# Surrogate-model predictions (not first-principles results)

Crystal & Space group & Case & Theory & Remark & Result \\
\hline
BaH₂O & Pnma & - & ML-DFT (r2SCAN) & - & predicted band-gap energy 4.12 eV \\
amorphous Al₀.₅₃Bi₀.₄₇O₁.₅ & - & - & ML-r2SCAN+rVV10 & a learned potential made the glass & mass density ρm 6.32 g/cm3 \\
BaAg2Ga6 & Immm & - & ML-DFT (r2SCAN) & - & shear elastic modulus 28.0 GPa \\
CuCoCa₂N & P4/mmm & - & ML-DFT (r2SCAN) & - & predicted band-gap energy 0.00 eV \\
tetragonal MoO₂(100)/cubic Y₂O₃(110) & - & - & ML-r2SCAN+rVV10 with HSE06 band edges & this method failed a lab check & n-type Schottky barrier 2.86 eV \\
CaGe2 on 6H-SiC(000-1) & - & - & ML-r2SCAN with HSE06 band edges & this method failed a lab check & n-type Schottky barrier 2.70 eV \\
amorphous Si₀.₈W₀.₂OxNy (N/(N+O) = 0.59) & - & - & ML-r2SCAN+rVV10 & a learned potential made the glass & formation energy E_f -1.64 eV atom⁻¹ \\
V₂GeN & P6₃/mmc & neutral germanium monovacancy, in the germanium-rich limit & ML-DFT (r2SCAN) & - & formation energy E_f 1.02 eV \\
amorphous HfO₂-ZrO₂-Al₂O₃-TiO₂ (26.9 mol% ZrO₂, 7.5 mol% Al₂O₃ and 6.5 mol% TiO₂, balance HfO₂) & - & - & ML-r2SCAN+rVV10 & a learned potential made the glass & mass density ρm 7.47 g/cm3 \\
two-layer PbNi₂S₂ slab & - & - & ML-r2SCAN+rVV10 & this method failed a lab check & interfacial work of separation 0.466 J m⁻² \\
NiZr₈Hf₂Sb₅ & I422 & - & ML-DFT (r2SCAN) & - & Drude plasma energy ħΩ_p 2.35 eV \\
ZrTe₃/Si(100) contact & - & - & ML-r2SCAN with HSE06 band edges & this method failed a lab check & n-type Schottky barrier 0.33 eV \\
TiInN & Cmcm & neutral N vacancy, N-rich & ML-r2SCAN+rVV10 & - & formation energy E_f 3.31 eV \\
SrCu3Hf4O12 & Im-3 & - & ML-DFT (r2SCAN) & - & shear elastic modulus 107 GPa \\
RhCuLa₂Te₆ & Pmmm & - & ML-r2SCAN+rVV10 & - & predicted band-gap energy 0.00 eV \\
Fm-3m TmN(100) on I4/mmm K2HgO2(001) & - & - & ML-r2SCAN+rVV10 with HSE06 band edges & 4f levels left out & Ev(TmN) - Ev(K₂HgO₂) 2.41 eV \\
(103)-oriented Co₂SrSi₂ surface & I4/mmm & - & ML-DFT (r2SCAN) & - & work function Φ 3.51 eV \\
amorphous TiO₂-MgO-SrO-SiO₂ (23 mol% MgO, 14 mol% SrO and 12 mol% SiO₂, balance TiO₂) & - & - & ML-DFT (r2SCAN) & a learned potential made the glass & energy of formation -3.06 eV atom⁻¹ \\
Ni₃Au & C2 & - & ML-DFT (PBEsol) & - & ρ(300 K) 5.2 uOhm cm \\
amorphous As19Ge5Sb3Se73 & - & - & ML-r2SCAN+rVV10 & a learned potential made the glass & mass density ρm 4.38 g/cm3 \\
In0.5625Al0.1875Ga0.25As0.625P0.375/InP on InAs0.875P0.125(110) & - & - & ML-HSE06 + SOC & this method failed a lab check & Ev(In₀.₅₆₂₅Al₀.₁₈₇₅Ga₀.₂₅As₀.₆₂₅P₀.₃₇₅) - Ev(InP) 0.24 eV \\
Cu₃In₆Li₃S₂N₁₂ & I4mm & - & ML-r2SCAN+rVV10 & - & incompressibility 118 GPa \\
Y2CuSb & Fm-3m & neutral Sb vacancy, Sb-rich & ML-r2SCAN+rVV10 & - & formation energy E_f 3.61 eV \\
RbGaSe₂O₈ & C2/m & - & ML-hybrid DFT (HSE06) & - & predicted band-gap energy 5.05 eV \\
Mn₆Hf₂Si & P3̄m1 & - & ML-DFT (r2SCAN) & - & Drude plasma energy ħΩ_p 1.65 eV \\
(011̄2)-oriented Rb₆SeI₄ surface & R3̄c & - & ML-r2SCAN+rVV10 & - & specific surface energy 0.22 J m⁻² \\
Sn₂₇Co₃Zn₃Y₂La₁₂ & P4mm & - & ML-DFT (r2SCAN) & - & ρ(300 K) 60 uOhm cm \\
(001)-oriented Al₅Zn₂ surface & C2/c & - & ML-DFT (r2SCAN) & - & specific surface energy 0.82 J m⁻² \\
Ga₅P₃Se₃ & P6₃ & neutral gallium monovacancy, in the gallium-rich limit & ML-r2SCAN+rVV10 & - & formation energy E_f 3.24 eV \\
Ba₀.₅Pb₀.₅SnO₃–LaGa₀.₂₅Y₀.₇₅O₃ heterointerface grown on PbSnO₃(001) & - & - & an ML model of a dielectric-dependent hybrid + SOC & this method failed a lab check & Ev(Ba₀.₅Pb₀.₅SnO₃) - Ev(LaGa₀.₂₅Y₀.₇₅O₃) 0.02 eV \\
Ga₄CdNiSe₈ & C2 & - & ML-r2SCAN+rVV10 & - & valence-band hole effective mass 1.74 m_e \\
Cs2TiSn3O9 & P21 & - & ML-DFT (r2SCAN) & - & ε(0) 11.4 \\